None of the values below was calculated or measured; each is a machine-learned estimate of what the named method would yield. Some random noise has been added.

Estimated best-site segregation energy (interface minus semiconductor interior) for an extra O atom between lattice sites placed at the amorphous Ho0.7Si0.3O1.41N0.16-on-Ge(001) interface (remark: an idealized interface; a learned potential made the glass) (ML-estimated r2SCAN): about -1.21 eV.
The value we adopt for the ML-estimated HSE06 neutral binding energy (referenced to the two isolated neutral defects, positive if pairing is favoured) of a pair of adjacent defects in silicon comprising an interstitial Pd atom and one Ni atom in an interstitial position is 1.0 eV.
For an extra Ni atom between lattice sites adjacent to one La atom in place of a host Si atom in Si, the neutral complex binding energy at the ML-estimated HSE06 level of theory is 2.29 eV.
The ML-estimated r2SCAN result for the interface segregation energy (referenced to the dopant inside the semiconductor, negative if the best interface site attracts it) of interstitial Mn placed at the Ni3Ge (Cu3Au type)-on-Si(001) interface (remark: an idealized interface) is -1.7 eV.
The interface segregation energy (lowest-energy interface site minus semiconductor bulk site) that ML-estimated r2SCAN assigns to the Na interstitial at the boundary between Si(001) and a film of YGa6 (relaxed from COD 1523759) (remark: an idealized interface) is -1.8 eV.
As for Ga substituting for Si at the buried interface of TiGe2-covered SiGe(001) (remark: an idealized interface), the segregation energy (energy change on moving the dopant from inside the semiconductor to its most stable interface site) with ML-estimated r2SCAN comes out at -0.3 eV.
The ML-estimated r2SCAN data give the bulk-to-interface segregation energy for an extra Fe atom between lattice sites at the SiGe(001) face beneath a layer of NbSi2 (remark: an idealized interface) as -3.85 eV.
